At the ML-HSE06+SOC level, the In₀.₅Al₀.₅As–In₀.₃₁₂₅Ga₀.₆₈₇₅Sb heterointerface, strained to InAs (001) (remark: this method failed a lab check) shows a VBO (In₀.₅Al₀.₅As relative to In₀.₃₁₂₅Ga₀.₆₈₇₅Sb) of -0.9 eV.

At the ML-HSE06+SOC level, GaAs0.3125Sb0.6875/GaAs0.875Sb0.125 on InAs(001) (remark: this method failed a lab check) shows a VBO (GaAs₀.₃₁₂₅Sb₀.₆₈₇₅ relative to GaAs₀.₈₇₅Sb₀.₁₂₅) of 0.1 eV.

At the ML-HSE06+SOC level, the Al₀.₃₁₂₅Ga₀.₆₈₇₅As–GaP₀.₇₅Sb₀.₂₅ heterointerface, strained to Ge (110) (remark: this method failed a lab check) shows a VBO (Al₀.₃₁₂₅Ga₀.₆₈₇₅As relative to GaP₀.₇₅Sb₀.₂₅) of -0.3 eV.

According to ML-HSE06+SOC, the In₀.₇₅Al₀.₂₅As–In₀.₆₈₇₅Al₀.₃₁₂₅As heterointerface, strained to InAs (001) (remark: this method failed a lab check) has a VBO (In₀.₇₅Al₀.₂₅As relative to In₀.₆₈₇₅Al₀.₃₁₂₅As) of 0.0 eV.

According to ML-HSE06+SOC, the In₀.₀₆₂₅Al₀.₃₁₂₅Ga₀.₆₂₅N–Al₀.₅Ga₀.₅N heterointerface, strained to GaN (0001) (remark: this method failed a lab check) has a VBO (In₀.₀₆₂₅Al₀.₃₁₂₅Ga₀.₆₂₅N relative to Al₀.₅Ga₀.₅N) of 0.2 eV.

At the ML-HSE06+SOC level, the In₀.₅Ga₀.₅As₀.₉₃₇₅Sb₀.₀₆₂₅–In₀.₉₃₇₅Ga₀.₀₆₂₅As₀.₂₅P₀.₇₅ heterointerface, strained to InP (001) (remark: this method failed a lab check) shows a VBO (In₀.₅Ga₀.₅As₀.₉₃₇₅Sb₀.₀₆₂₅ relative to In₀.₉₃₇₅Ga₀.₀₆₂₅As₀.₂₅P₀.₇₅) of 0.4 eV.

At the ML-HSE06+SOC level, the In₀.₁₈₇₅Al₀.₁₈₇₅Ga₀.₆₂₅As–Al₀.₃₇₅Ga₀.₆₂₅As₀.₉₃₇₅P₀.₀₆₂₅ heterointerface, strained to GaAs₀.₆₈₇₅P₀.₃₁₂₅ (001) (remark: this method failed a lab check) shows a VBO (In₀.₁₈₇₅Al₀.₁₈₇₅Ga₀.₆₂₅As relative to Al₀.₃₇₅Ga₀.₆₂₅As₀.₉₃₇₅P₀.₀₆₂₅) of 0.2 eV.

At the ML-HSE06+SOC level, the In₀.₈₇₅Ga₀.₁₂₅As–MgSe₀.₈₁₂₅Te₀.₁₈₇₅ heterointerface, strained to InP (001) (remark: this method failed a lab check) shows a VBO (In₀.₈₇₅Ga₀.₁₂₅As relative to MgSe₀.₈₁₂₅Te₀.₁₈₇₅) of 1.3 eV.

According to ML-HSE06+SOC, the Si₀.₆₂₅Ge₀.₃₁₂₅Sn₀.₀₆₂₅–Si₀.₆₈₇₅Ge₀.₃₁₂₅ heterointerface, strained to Si₀.₂₅Ge₀.₇₅ (001) (remark: this method failed a lab check) has a VBO (Si₀.₆₂₅Ge₀.₃₁₂₅Sn₀.₀₆₂₅ relative to Si₀.₆₈₇₅Ge₀.₃₁₂₅) of 0.1 eV.

At the ML-HSE06+SOC level, In0.3125Al0.6875Sb/In0.3125Al0.6875As0.875P0.125 on GaSb(001) (remark: this method failed a lab check) shows a VBO (In₀.₃₁₂₅Al₀.₆₈₇₅Sb relative to In₀.₃₁₂₅Al₀.₆₈₇₅As₀.₈₇₅P₀.₁₂₅) of 0.6 eV.

According to ML-HSE06+SOC, In0.5Al0.5As0.5625Sb0.4375/Al0.625Ga0.375Sb on InP(110) (remark: this method failed a lab check) has a VBO (In₀.₅Al₀.₅As₀.₅₆₂₅Sb₀.₄₃₇₅ relative to Al₀.₆₂₅Ga₀.₃₇₅Sb) of -0.4 eV.

At the ML-HSE06+SOC level, the indium phosphide–In₀.₆₂₅Al₀.₃₇₅As₀.₄₃₇₅P₀.₅₆₂₅ heterointerface, strained to AlP (001) (remark: this method failed a lab check) shows a VBO (InP relative to In₀.₆₂₅Al₀.₃₇₅As₀.₄₃₇₅P₀.₅₆₂₅) of 0.0 eV.

According to ML-HSE06+SOC, Al0.875Ga0.125N/In0.125Al0.3125Ga0.5625N on ZnO(10−10) (remark: this method failed a lab check) has a VBO (Al₀.₈₇₅Ga₀.₁₂₅N relative to In₀.₁₂₅Al₀.₃₁₂₅Ga₀.₅₆₂₅N) of -0.4 eV.

At the ML-HSE06+SOC level, the In₀.₁₈₇₅Al₀.₈₁₂₅Sb–In₀.₈₁₂₅Al₀.₁₈₇₅Sb heterointerface, strained to CdTe (001) (remark: this method failed a lab check) shows a VBO (In₀.₁₈₇₅Al₀.₈₁₂₅Sb relative to In₀.₈₁₂₅Al₀.₁₈₇₅Sb) of -0.2 eV.

At the ML-HSE06+SOC level, the Hg₀.₅₆₂₅Zn₀.₄₃₇₅S₀.₆₈₇₅Te₀.₃₁₂₅–Hg₀.₅₆₂₅Zn₀.₄₃₇₅Se heterointerface, strained to InP (001) (remark: this method failed a lab check) shows a VBO (Hg₀.₅₆₂₅Zn₀.₄₃₇₅S₀.₆₈₇₅Te₀.₃₁₂₅ relative to Hg₀.₅₆₂₅Zn₀.₄₃₇₅Se) of 0.1 eV.

According to ML-HSE06+SOC, the ZnS₀.₁₈₇₅Te₀.₈₁₂₅–In₀.₇₅Al₀.₂₅As heterointerface, strained to GaAs (110) (remark: this method failed a lab check) has a VBO (ZnS₀.₁₈₇₅Te₀.₈₁₂₅ relative to In₀.₇₅Al₀.₂₅As) of -0.1 eV.

According to ML-HSE06+SOC, In0.3125Al0.125Ga0.5625P/Al0.25Ga0.75As0.4375P0.5625 on In0.15Ga0.85As(001) (remark: this method failed a lab check) has a VBO (In₀.₃₁₂₅Al₀.₁₂₅Ga₀.₅₆₂₅P relative to Al₀.₂₅Ga₀.₇₅As₀.₄₃₇₅P₀.₅₆₂₅) of -0.2 eV.

At the ML-HSE06+SOC level, Si0.5Ge0.5/AlAs0.75Sb0.25 on Ge(001) (remark: this method failed a lab check) shows a VBO (Si₀.₅Ge₀.₅ relative to AlAs₀.₇₅Sb₀.₂₅) of 0.4 eV.

At the ML-HSE06+SOC level, the Zn₀.₃₁₂₅Cd₀.₆₈₇₅Se–AlAs₀.₄₃₇₅Sb₀.₅₆₂₅ heterointerface, strained to MgSe₀.₃₇₅Te₀.₆₂₅ (001) (remark: this method failed a lab check) shows a VBO (Zn₀.₃₁₂₅Cd₀.₆₈₇₅Se relative to AlAs₀.₄₃₇₅Sb₀.₅₆₂₅) of -0.9 eV.

According to ML-HSE06+SOC, In0.4375Ga0.5625As0.625P0.375/MgS on GaP(001) (remark: this method failed a lab check) has a VBO (In₀.₄₃₇₅Ga₀.₅₆₂₅As₀.₆₂₅P₀.₃₇₅ relative to MgS) of 2.5 eV.

According to ML-HSE06+SOC, the In₀.₄₃₇₅Al₀.₁₈₇₅Ga₀.₃₇₅As₀.₆₂₅P₀.₃₇₅–aluminum arsenide heterointerface, strained to Al₀.₆₈₇₅Ga₀.₃₁₂₅As (001) (remark: this method failed a lab check) has a VBO (In₀.₄₃₇₅Al₀.₁₈₇₅Ga₀.₃₇₅As₀.₆₂₅P₀.₃₇₅ relative to AlAs) of 0.4 eV.

According to ML-HSE06+SOC, the indium arsenide–In₀.₁₈₇₅Al₀.₈₁₂₅As₀.₇₅Sb₀.₂₅ heterointerface, strained to InP (001) (remark: this method failed a lab check) has a VBO (InAs relative to In₀.₁₈₇₅Al₀.₈₁₂₅As₀.₇₅Sb₀.₂₅) of 0.3 eV.

At the ML-HSE06+SOC level, InAs0.8125P0.1875/In0.4375Al0.4375Ga0.125As0.375P0.125Sb0.5 on InP(110) (remark: this method failed a lab check) shows a VBO (InAs₀.₈₁₂₅P₀.₁₈₇₅ relative to In₀.₄₃₇₅Al₀.₄₃₇₅Ga₀.₁₂₅As₀.₃₇₅P₀.₁₂₅Sb₀.₅) of -0.2 eV.

According to ML-HSE06+SOC, In0.25Al0.1875Ga0.5625P/In0.625Al0.3125Ga0.0625As on In0.1875Al0.8125P(001) (remark: this method failed a lab check) has a VBO (In₀.₂₅Al₀.₁₈₇₅Ga₀.₅₆₂₅P relative to In₀.₆₂₅Al₀.₃₁₂₅Ga₀.₀₆₂₅As) of -0.7 eV.

At the ML-HSE06+SOC level, the indium phosphide–Zn₀.₆₂₅Mg₀.₃₇₅Se heterointerface, strained to InP (001) (remark: this method failed a lab check) shows a VBO (InP relative to Zn₀.₆₂₅Mg₀.₃₇₅Se) of 0.6 eV.

According to ML-HSE06+SOC, the InAs₀.₉₃₇₅Sb₀.₀₆₂₅–Al₀.₅₆₂₅Ga₀.₄₃₇₅Sb heterointerface, strained to InP₀.₇₅Sb₀.₂₅ (001) (remark: this method failed a lab check) has a VBO (InAs₀.₉₃₇₅Sb₀.₀₆₂₅ relative to Al₀.₅₆₂₅Ga₀.₄₃₇₅Sb) of -0.3 eV.

According to ML-HSE06+SOC, Al0.625Ga0.375P/InP on GaP(001) (remark: this method failed a lab check) has a VBO (Al₀.₆₂₅Ga₀.₃₇₅P relative to InP) of -0.7 eV.

According to ML-HSE06+SOC, In0.5Ga0.5As0.25P0.75/Al0.6875Ga0.3125As0.625Sb0.375 on GaAs(001) (remark: this method failed a lab check) has a VBO (In₀.₅Ga₀.₅As₀.₂₅P₀.₇₅ relative to Al₀.₆₈₇₅Ga₀.₃₁₂₅As₀.₆₂₅Sb₀.₃₇₅) of -0.5 eV.

At the ML-HSE06+SOC level, the AlAs₀.₀₆₂₅Sb₀.₉₃₇₅–InAs₀.₁₈₇₅P₀.₅Sb₀.₃₁₂₅ heterointerface, strained to InP (110) (remark: this method failed a lab check) shows a VBO (AlAs₀.₀₆₂₅Sb₀.₉₃₇₅ relative to InAs₀.₁₈₇₅P₀.₅Sb₀.₃₁₂₅) of 0.1 eV.

At the ML-HSE06+SOC level, the germanium–Al₀.₉₃₇₅Ga₀.₀₆₂₅As heterointerface, strained to Al₀.₆₈₇₅Ga₀.₃₁₂₅As (001) (remark: this method failed a lab check) shows a VBO (Ge relative to Al₀.₉₃₇₅Ga₀.₀₆₂₅As) of 1.2 eV.

According to ML-HSE06+SOC, the ZnSe₀.₈₁₂₅Te₀.₁₈₇₅–Cd₀.₉₃₇₅Mg₀.₀₆₂₅S₀.₉₃₇₅Se₀.₀₆₂₅ heterointerface, strained to InP (001) (remark: this method failed a lab check) has a VBO (ZnSe₀.₈₁₂₅Te₀.₁₈₇₅ relative to Cd₀.₉₃₇₅Mg₀.₀₆₂₅S₀.₉₃₇₅Se₀.₀₆₂₅) of 0.9 eV.

At the ML-HSE06+SOC level, the Al₀.₅₆₂₅Ga₀.₄₃₇₅As–cadmium selenide heterointerface, strained to InP (001) (remark: this method failed a lab check) shows a VBO (Al₀.₅₆₂₅Ga₀.₄₃₇₅As relative to CdSe) of 0.6 eV.